Values estimated by a neural network for real and hypothetical materials (not calculations)

compound; functional; remark; predicted Tauc gap [eV]
a-As12Ge12Se70Sn6; ML-r²SCAN with HSE06's shift; "a learned potential made the glass; this method failed a lab check"; 1.6
amorphous Sn16Se33Si51; ML-r²SCAN with HSE06's shift; "a learned potential made the glass; this method failed a lab check"; 1.2
a-Si0.71Y0.11Al0.1B0.08O1.855; ML-r²SCAN with HSE06's shift; "a learned potential made the glass; this method failed a lab check"; 6.8
a-In0.57Ti0.37Ga0.06O1.685; ML-r²SCAN with HSE06's shift; "a learned potential made the glass; this method failed a lab check"; 3.6
a-S16Se39Zn45; ML-r²SCAN with HSE06's shift; "a learned potential made the glass; this method failed a lab check"; 2.2
a-Nb0.63Al0.37O2.13; ML-r²SCAN with HSE06's shift; "a learned potential made the glass; this method failed a lab check"; 4.3
a-Al0.46B0.39Si0.15OxNy (N/(N+O) = 0.35); ML-r²SCAN with HSE06's shift; "a learned potential made the glass; this method failed a lab check"; 5.3
a-Ti0.45B0.37Mg0.18O1.635; ML-r²SCAN with HSE06's shift; "a learned potential made the glass; this method failed a lab check"; 4.2
a-As27Hf35Se21Te17; ML-r²SCAN with HSE06's shift; "a learned potential made the glass; this method failed a lab check"; 1.8
amorphous La88Zr12 oxide; ML-r²SCAN with HSE06's shift; "a learned potential made the glass; this method failed a lab check"; 5.0
amorphous Y54Si26Al20 oxynitride with 45% N; ML-r²SCAN with HSE06's shift; "a learned potential made the glass; this method failed a lab check"; 4.0
a-Sn0.65W0.35O2.35; ML-r²SCAN with HSE06's shift; "a learned potential made the glass; this method failed a lab check"; 3.6
a-Ta0.47Ti0.29Bi0.24O2.115; ML-r²SCAN with HSE06's shift; "a learned potential made the glass; this method failed a lab check"; 4.1
amorphous Si57Ca25B18 oxynitride with 59% N; ML-r²SCAN with HSE06's shift; "a learned potential made the glass; this method failed a lab check"; 4.9
a-Ge20S14Sb28Te38; ML-r²SCAN with HSE06's shift; "a learned potential made the glass; this method failed a lab check"; 0.6
a-Si0.69Zr0.31O2; ML-r²SCAN with HSE06's shift; "a learned potential made the glass; this method failed a lab check"; 5.9
a-P0.87Sc0.13O2.37; ML-r²SCAN with HSE06's shift; "a learned potential made the glass; this method failed a lab check"; 6.8
a-Al10Ge28Se40Ti22; ML-r²SCAN with HSE06's shift; "a learned potential made the glass; this method failed a lab check"; 1.5
a-Ge38Sb30Zr32; ML-r²SCAN with HSE06's shift; "a learned potential made the glass; this method failed a lab check"; 1.6
a-Si0.57La0.25B0.18OxNy (N/(N+O) = 0.5); ML-r²SCAN with HSE06's shift; "a learned potential made the glass; this method failed a lab check"; 4.5
amorphous Sb26Li14In5Te55; ML-r²SCAN with HSE06's shift; "a learned potential made the glass; this method failed a lab check"; 0.9
amorphous Si40Zn26Al23Ba11 oxide; ML-r²SCAN with HSE06's shift; "a learned potential made the glass; this method failed a lab check"; 4.8
a-Mo12S57Te31; ML-r²SCAN with HSE06's shift; "a learned potential made the glass; this method failed a lab check"; 1.0
a-Zr0.76Ga0.17Al0.07O1.88; ML-r²SCAN with HSE06's shift; "a learned potential made the glass; this method failed a lab check"; 5.2
a-Zr0.73Si0.11La0.12Hf0.04O1.94; ML-r²SCAN with HSE06's shift; "a learned potential made the glass; this method failed a lab check"; 5.2
a-Y0.55Ba0.39W0.06O1.395; ML-r²SCAN with HSE06's shift; "a learned potential made the glass; this method failed a lab check"; 4.4
amorphous H66B34 oxynitride with 5% N; ML-r²SCAN with HSE06's shift; "a learned potential made the glass; this method failed a lab check"; 6.8
a-La0.65Al0.23Hf0.12O1.56; ML-r²SCAN with HSE06's shift; "a learned potential made the glass; this method failed a lab check"; 5.3
amorphous MgTiTaOx (Mg:Ti:Ta = 88:7:5); ML-r²SCAN with HSE06's shift; "a learned potential made the glass; this method failed a lab check"; 4.5
a-Al32Te68; ML-r²SCAN with HSE06's shift; "a learned potential made the glass; this method failed a lab check"; 1.2
amorphous Ir65Ti35 oxide; ML-r²SCAN with HSE06's shift; "a learned potential made the glass; this method failed a lab check"; 3.6
a-Si0.58B0.29Ge0.13OxNy (N/(N+O) = 0.45); ML-r²SCAN with HSE06's shift; "a learned potential made the glass; this method failed a lab check"; 4.6